Neural-network predictions for real and hypothetical materials

ML-r²SCAN run on SrCu2InS4 [I-42m] finished: estimated band-gap energy = 0.0 eV
ML-r²SCAN run on ScRu2Sn2 [Pmmn] finished: estimated band-gap energy = 0.0 eV
ML-r²SCAN+U+rVV10 run on La2Cu3O6 [Cmm2] finished: estimated band-gap energy = 1.0 eV
ML-r²SCAN run on YSc2Zr2N5 [R3m] finished: estimated band-gap energy = 0.0 eV
ML-r²SCAN run on YNb6As6 [P6/mmm] finished: estimated band-gap energy = 0.0 eV
ML-r²SCAN run on La4MgZn2Ge [R-3m] finished: estimated band-gap energy = 0.0 eV
ML-r²SCAN run on Ti2Ge3Ba [P4/mmm] finished: estimated band-gap energy = 0.0 eV
ML-r²SCAN run on PaMn2GaSn [I4mm] finished: estimated band-gap energy = 0.0 eV
ML-r²SCAN run on CaY2Sn2S8 [Cc] finished: estimated band-gap energy = 2.2 eV
ML-r²SCAN run on HfMn3ZnC2 [P-42m] finished: estimated band-gap energy = 0.0 eV
ML-r²SCAN run on Zn6CuNiS3O3 [P3m1] finished: estimated band-gap energy = 0.0 eV
ML-r²SCAN+rVV10 run on In2Si2S3 [R3m] finished: estimated band-gap energy = 0.6 eV
ML-r²SCAN+rVV10 run on CsAcSiSe4 [P21/m] finished: estimated band-gap energy = 2.7 eV
ML-r²SCAN run on Ca2NiCoZn [Imm2] finished: estimated band-gap energy = 0.0 eV
ML-r²SCAN run on SrRhZn11 [C2/m] finished: estimated band-gap energy = 0.0 eV
ML-r²SCAN run on Ta9Ti12NiRh2 [P212121] finished: estimated band-gap energy = 0.0 eV